Ag$_{3}$AsSe$_{3}$ [No. 51]
functional: ML-r²SCAN+rVV10
remark: without LO-TO splitting
top zone-centre optical mode: 255 1/cm

SrFe$_{2}$(P$_{2}$O$_{7}$)$_{2}$ [No. 15]
functional: ML-r²SCAN+U
remark: without LO-TO splitting
top zone-centre optical mode: 1248 1/cm

Y$_{12}$MnZnIr$_{5}$Rh$_{5}$ [No. 1]
functional: ML-DFT-r2SCAN
remark: without LO-TO splitting
top zone-centre optical mode: 209 1/cm

Zr$_{6}$Ti$_{3}$Ga$_{3}$Sb$_{4}$ [No. 12]
functional: ML-DFT-r2SCAN
remark: without LO-TO splitting
top zone-centre optical mode: 296 1/cm